Machine-learning estimates, not calculations

According to ML-predicted r2SCAN+rVV10, a film of TaB(001) [Cmcm] on Y6WO12(10-11) [R-3] (remark: this method failed a lab check: work of separation) has an interfacial work of separation of 2.69 J/m2.
At the ML-predicted r2SCAN+rVV10 level, a film of Mo(100) [Im-3m] on BaS3(001) [P-421m] (remark: this method failed a lab check: work of separation) shows an interfacial work of separation of 3.44 J/m2.
At the ML-predicted r2SCAN+rVV10 level, a film of NbAs(001) [I41md] on ZrSe3(001) [P21/m] (remark: this method failed a lab check: work of separation) shows an interfacial work of separation of 2.28 J/m2.
According to ML-predicted r2SCAN+rVV10, the Sb(0001)–WC-terminated W2C(110) interface (remark: this method has passed no lab check, and failed one on pairs that react) has an interfacial work of separation of 2.09 J/m2.
According to ML-predicted r2SCAN+rVV10, a film of HfC(100) [Fm-3m] on K2Te(110) [Fm-3m] (remark: this method failed a lab check: work of separation) has an interfacial work of separation of 0.45 J/m2.
At the ML-predicted r2SCAN+rVV10 level, a film of La(111) [Fm-3m] on MoP2(010) [Cmc21] shows an interfacial work of separation of 2.89 J/m2.
At the ML-predicted r2SCAN+rVV10 level, a film of MnIr(110) [P4/mmm] on SrGd2O4(001) [Pnma] (remark: this method failed a lab check: work of separation) shows an interfacial work of separation of 1.63 J/m2.
According to ML-predicted r2SCAN+rVV10, a film of W2B(001) [I4/mcm] on Co2FeAl(100) [Fm-3m] has an interfacial work of separation of 6.09 J/m2.
According to ML-predicted r2SCAN+rVV10, Fm-3m TiC(100) on P-6m2 WN(10-10) has an interfacial work of separation of 0.96 J/m2.
According to ML-predicted r2SCAN+rVV10, a film of Nb2Se3(10-1) [P21/m] on AgInO2(01-12) [R-3m] (remark: this method failed a lab check: work of separation) has an interfacial work of separation of 0.75 J/m2.
According to ML-predicted r2SCAN+rVV10, a film of CsICl2(10-11) [R-3m] on ScNiBi(110) [F-43m] has an interfacial work of separation of 2.04 J/m2.
According to ML-predicted r2SCAN+rVV10, a film of LaBr3(10-10) [P63/m] on ZnSe(111)A [F-43m] has an interfacial work of separation of 0.24 J/m2.
According to ML-predicted r2SCAN+rVV10, the Al3Sc(111)–TiAl-terminated Ti3AlC(001) interface (remark: this method has passed no lab check, and failed one on pairs that react) has an interfacial work of separation of 2.53 J/m2.
According to ML-predicted r2SCAN+rVV10, a film of Nb2Se(001) [C2/m] on LuPd(110) [Pm-3m] has an interfacial work of separation of 1.72 J/m2.
At the ML-predicted r2SCAN+rVV10 level, Fd-3m LaPt2(111) on Pnma SrCaGe(001) (remark: this method failed a lab check: work of separation) shows an interfacial work of separation of 1.8 J/m2.
At the ML-predicted r2SCAN+rVV10 level, a film of PtCoO2(0001) [R-3m] on WS2(0001) [P63/mmc] (remark: this method failed a lab check: work of separation) shows an interfacial work of separation of 2.18 J/m2.